At the ML-r2SCAN, quasi-harmonic to first order level, ZnScAlO4 in R3m, #160 shows an αV/3 at 300 K (r2SCAN) of 5.2 ppm/°C.
At the ML-DFT-r2SCAN level, Sb2MgO6 in R-3, #148 shows a mean linear CTE at 300 K of 6.5 ppm/°C.
At the ML-r2SCAN+rVV10, quasi-harmonic to first order level, ZnNd2O4 in Fd-3m shows an αV/3 at 300 K (r2SCAN) of 8.8 ppm/°C.
According to ML-DFT-r2SCAN, Zn6Cr2MoO15 in C2, #5 has a mean linear CTE at 300 K of 9.6 ppm/°C.
At the ML-DFT-r2SCAN level, Nb2O5 in C2/c, #15 shows a mean linear CTE at 300 K of 4.3 ppm/°C.
According to ML-DFT-r2SCAN, Hf3Ni2Zn in P4/mmm, #123 has a mean linear CTE at 300 K of 10.0 ppm/°C.
At the ML-r2SCAN+U level, Y2MoO5(O2) in P-1, #2 shows a mean linear CTE at 300 K of 8.0 ppm/°C.
According to ML-DFT-r2SCAN, Ni3PtGa4 in P2_1/m, #11 has a mean linear CTE at 300 K of 13.3 ppm/°C.
At the ML-r2SCAN, quasi-harmonic to first order level, Sc9Ga3Ag3Pd3Pb5 in P1, #1 shows an αV/3 at 300 K (r2SCAN) of 12.6 ppm/°C.
According to ML-DFT-r2SCAN, Mn17Si2C4 in P2_1/m, #11 has a mean linear CTE at 300 K of 12.6 ppm/°C.
According to ML-r2SCAN, quasi-harmonic to first order, YS(BO3)2 in R-3, #148 has an αV/3 at 300 K (r2SCAN) of 4.2 ppm/°C.
According to ML-r2SCAN, quasi-harmonic to first order, TiTaN2 in Pnma, #62 has an αV/3 at 300 K (r2SCAN) of 6.0 ppm/°C.
According to ML-r2SCAN, quasi-harmonic to first order, Ag3Al in Pm-3m has an αV/3 at 300 K (r2SCAN) of 20.8 ppm/°C.
According to ML-r2SCAN, quasi-harmonic to first order, NbPdCr in Pnma, #62 has an αV/3 at 300 K (r2SCAN) of 9.6 ppm/°C.
According to ML-r2SCAN+rVV10, quasi-harmonic to first order, BaSr2Mg3S6 in F-43m, #216 has an αV/3 at 300 K (r2SCAN) of 14.1 ppm/°C.
At the ML-DFT-r2SCAN level, Zr5Ge3 in I4/mcm, #140 shows a mean linear CTE at 300 K of 8.5 ppm/°C.
At the ML-r2SCAN, quasi-harmonic to first order level, Cs2Sc3In3O10 in Amm2 shows an αV/3 at 300 K (r2SCAN) of 8.7 ppm/°C.
At the ML-DFT-r2SCAN level, Ca2TiO4 in Pbam, #55 shows a mean linear CTE at 300 K of 13.4 ppm/°C.
At the ML-DFT-r2SCAN level, Nb5S8 in C2/m, #12 shows a mean linear CTE at 300 K of 9.6 ppm/°C.
At the ML-r2SCAN, quasi-harmonic to first order level, Mg5Ni7Pd5Pt3 in P4/nmm shows an αV/3 at 300 K (r2SCAN) of 12.8 ppm/°C.
According to ML-DFT-r2SCAN, Zr3VN4 in C2/m, #12 has a mean linear CTE at 300 K of 6.8 ppm/°C.
At the ML-r2SCAN, quasi-harmonic to first order level, Cu13Ho2Mn3 in I-4m2 shows an αV/3 at 300 K (r2SCAN) of 15.3 ppm/°C.
At the ML-r2SCAN, quasi-harmonic to first order level, ZrTa26C27 in P-3m1, #164 shows an αV/3 at 300 K (r2SCAN) of 6.2 ppm/°C.
At the ML-DFT-r2SCAN level, MgSc6Se8 in Fm-3m shows a mean linear CTE at 300 K of 13.8 ppm/°C.
At the ML-DFT-r2SCAN level, Mn in Im-3m, #229 shows a mean linear CTE at 300 K of 17.2 ppm/°C.
At the ML-r2SCAN, quasi-harmonic to first order level, Al2Zn2TeAs2Se in P21/c shows an αV/3 at 300 K (r2SCAN) of 6.9 ppm/°C.
According to ML-DFT-r2SCAN, GeAl4C4 in P-3m1, #164 has a mean linear CTE at 300 K of 5.1 ppm/°C.
At the ML-r2SCAN, quasi-harmonic to first order level, Sc2InTe in P6_3/mmc, #194 shows an αV/3 at 300 K (r2SCAN) of 12.6 ppm/°C.
According to ML-r2SCAN, quasi-harmonic to first order, UInCoBiPt in P4/mbm, #127 has an αV/3 at 300 K (r2SCAN) of 12.2 ppm/°C.
At the ML-r2SCAN+rVV10, quasi-harmonic to first order level, C16H16BrNO5 in P2_1, #4 shows an αV/3 at 300 K (r2SCAN) of 21.7 ppm/°C.
At the ML-DFT-r2SCAN level, Ti5Co2ZnC5 in P4/mmm, #123 shows a mean linear CTE at 300 K of 7.0 ppm/°C.
According to ML-r2SCAN, quasi-harmonic to first order, Ni4B6O13 in I-43m, #217 has an αV/3 at 300 K (r2SCAN) of 2.9 ppm/°C.